Surrogate-model predictions:

GaN (101̄0) covered by La by ML-r²SCAN -> interface energy -1.25 J/m²
amorphous W₅₃Ir₄₀Pt₇ (at.%) by ML-r²SCAN (remark: a learned potential made the glass) -> density 16.46 g/cm³
amorphous Hf0.9Sc0.1O1.95 on In2AsP by ML-r²SCAN with hybrid band edges (remark: a learned potential made the glass; this method failed a lab check) -> electron barrier 3.02 eV
monoclinic manganese ruthenium arsenide (MnRuAs₆) (C2/m), neutral ruthenium monovacancy, Ru-rich chemical potentials by ML-r²SCAN -> defect formation energy 2.69 eV
MgS (P63mc), S migration by the interstitial mechanism, path: the easiest by ML-r²SCAN+rVV10 on a learned potential's paths -> migration barrier 0.59 eV
monoclinic Na3 P4 S18 Se2 Sm3 (C2), zirconium substitutional on samarium, at the allowed chemical potentials that minimize its formation energy by ML-r²SCAN+rVV10 with HSE06 band edges (remark: further charges may be stable) -> formation energy with Fermi level in mid gap 1.01 eV
GaAl3N4 (Pm), Fe on Ga's site by ML-HSE (remark: further charges may be stable) -> transition level above valence band (0/-1) 3.31 eV
Al₀.₃₁₂₅Ga₀.₆₈₇₅Sb/In₀.₄₃₇₅Ga₀.₅₆₂₅As interface, pseudomorphic on InP(110) by ML-HSE06 + SOC (remark: this method failed a lab check) -> electron barrier from the first layer into the second -0.75 eV
amorphous Mg₀.₅₈Si₀.₄₂O₁.₂₈N₀.₁ by ML-HSE (remark: a learned potential made the glass) -> predicted gap with tail states 4.63 eV
monoclinic Al7 P1 S4 Se6 Si1 (C2/c) by ML-r²SCAN+rVV10 -> energy of formation -0.94 eV per atom
orthorhombic B2 Ca1 Ga2 O7 (Cmcm) by ML-HSE -> electronic permittivity 2.84
film of Fe (110) on layered boron nitride-type BN (0001) by ML-r²SCAN+rVV10 with HSE06 band edges -> electron barrier 2.75 eV
amorphous Hf₀.₆₅Te₀.₃₅O₁.₆₆N₀.₂₃ by ML-r²SCAN with HSE06's shift (remark: a learned potential made the glass; this method failed a lab check) -> predicted Tauc gap 3.55 eV
a-SiO₂/a-HfO₂ interface with Be–Ta oxide interlayer (cation ratio 75:25) by ML-r²SCAN (remark: a learned potential made the glass; this method failed a lab check; the HfO2 is largely crystalline) -> threshold shift 0.103 V
trigonal copper nickel sulfide (Cu₂Ni₃S₄) (P321), (101̄0) face by ML-r²SCAN+rVV10 -> work function 5.50 eV
VB2 on SiGe(110) by ML-r²SCAN with HSE06 band edges (remark: this method failed a lab check) -> electron barrier 0.65 eV
tetragonal Au₂Zn₄Sn intermetallic (P4₂/mnm) by ML-r²SCAN -> predicted band gap 0.00 eV
Cd3Tc3I2BrO12 (Ima2), Tc on Br's site by ML-r²SCAN with HSE06 band edges (remark: further charges may be stable) -> transition level above valence band (+1/0) 1.47 eV
amorphous Mg74Lu26 oxide by ML-r²SCAN with HSE06's shift (remark: a learned potential made the glass; this method failed a lab check) -> predicted Tauc gap 4.53 eV
crystalline MoAlC₂ gate on a-ZrO₂ by ML-r²SCAN (remark: a learned potential made the glass; this method failed a lab check) -> effective work function 3.83 eV
tetragonal K1 Li2 Mg2 Na1 S8 Si2 (P4̄) by ML-r²SCAN+rVV10 -> hole mass 2.89 m_e
amorphous As₂₅Se₂₉S₄₆ (at.%) by ML-r²SCAN with HSE06's shift (remark: a learned potential made the glass; this method failed a lab check) -> predicted Tauc gap 1.86 eV
tetragonal palladium germanide (Pd₈Ge) (I4/mmm), (105) face by ML-r²SCAN -> work function 5.00 eV
monoclinic Ac2 B10 Ca1 O19 (C2) by ML-r²SCAN -> energy of formation -2.93 eV per atom